1. amorphous Ge14Si4S39Se43: ML-r²SCAN+D3 (remark: a learned potential made the glass) formation energy -0.12 eV/atom